Estimates for ideal, clean interfaces

[ML-r2SCAN+rVV10] Pd₇Se₄(110) [P2₁2₁2]/SrZnF₄(101) [I4₁/a] stack (remark: this method failed a lab check: work of separation): W_sep = 0.7 J/m²
[ML-r2SCAN+rVV10] R-3c LaCuO3(11-20) on P4/mmm CoPt(001): W_sep = 3.3 J/m²
[ML-r2SCAN+rVV10] P63/mmc Ti3SiC2(10-12) on P63/mmc Hf(10-10): W_sep = 4 J/m²
[ML-r2SCAN+rVV10] ScAs(100) [Fm3̄m]/Zn₂SnO₄(001) [Imma] [spinel (100)] stack (remark: this method failed a lab check: work of separation): W_sep = 1.5 J/m²
[ML-r2SCAN+rVV10] NaErS₂(101̄4) [R3̄m]/Ca₃Ti₂O₇(100) [Cmc2₁] stack: W_sep = 1.3 J/m²
[ML-r2SCAN+rVV10] Pt₃Sn(111) on top of fluorite-structured PbF₂(110) (remark: this method failed a lab check: a work of adhesion's change between two substrates): W_sep = 0.6 J/m²
[ML-r2SCAN+rVV10] Zr₂Se(010) [Pnnm]/Ge₂Sb₂Te₅(0001) [P3̄m1] stack (remark: this method failed a lab check: work of separation): W_sep = 1.9 J/m²
[ML-r2SCAN+rVV10] LaPt₂(100) [Fd3̄m]/Pt₂Si(112) [I4/mmm] stack: W_sep = 3.2 J/m²